These calculated values have been blurred a little, so none is exact.

Approximate DFT-HSE06 | F on O's site next to Sr on Hf's site in HfZrO4 (Pc, an ordered alloy) (remark: the host may rearrange around F_O–Sr_Hf(+2); the host may rearrange around F_O–Sr_Hf(+1)) | (2+/+) charge transition level above the VBM | 0.86 eV
The predicted (2+/0) charge transition level above the VBM for a Zr–S defect pair (ZrHf–SO) in monoclinic hafnia (P2_1/c), using approximate DFT-r2SCAN, is about 1.16 eV.
The table lists the approximate DFT-r2SCAN (−/2−) charge transition level above the VBM for C on B's site next to a vacancy of B in h-BN (P63/mmc) as about 3.47 eV.
Approximate DFT-r2SCAN | a vacancy–O defect pair (VAl–OAs) in zinc-blende aluminum arsenide (F-43m) | (0/−) charge transition level above the VBM | about 0.57 eV
For C on the Si site (CSi) in beta-silicon nitride, the (0/2−) charge transition level above the VBM at the approximate DFT-r2SCAN level of theory is 3.4 eV.
Modelling Hf on the Al site (HfAl) in corundum (aluminum oxide) with approximate DFT-HSE06, one finds that the (0/−) charge transition level above the VBM is about 7.53 eV.
The short answer is that the approximate DFT-HSE06 (2−/3−) charge transition level above the VBM for a Si-site vacancy (VSi) in sinoite (disilicon dinitride oxide) (remark: the host may rearrange around v_Si(-2); v_Si(-3) may not be converged; v_Si can rearrange into a lower defect) is 3.97 eV.
Approximate DFT-r2SCAN puts the (+/0) charge transition level above the VBM for a F–Sn defect pair (F_i–Sn_Hf) in monoclinic hafnia (remark: Sn_Hf–F_i(+1) can rearrange into a lower defect; Sn_Hf–F_i(+1) is lower with its parts further apart; Sn_Hf–F_i can rearrange into a lower defect) at about 0.02 eV.
For an O-site vacancy (VO) in α-aluminum oxide (R-3c), the (0/2−) charge transition level above the VBM at the approximate DFT-HSE06 level of theory is about 7.65 eV.
Modelling Hf on Ga's site next to Ti on Ga's site in β-Ga2O3 (C2/m) with approximate DFT-HSE06, one finds that the (2+/+) charge transition level above the VBM is about 3.1 eV.
Our approximate DFT-r2SCAN estimate of the (2+/0) charge transition level above the VBM for a vacancy–Be defect pair (VP–BeIn) in zinc-blende indium(III) phosphide (F-43m) is about -0.35 eV.
Entry for a F–B defect pair (FO–BBe) in alpha-beryllia (remark: B_Be–F_O(-3) can rearrange into a lower defect; B_Be–F_O(-4) can rearrange into a lower defect; B_Be–F_O(-4) may not be converged; B_Be–F_O can rearrange into a lower defect): approximate DFT-r2SCAN (3−/4−) charge transition level above the VBM = 7.89 eV.
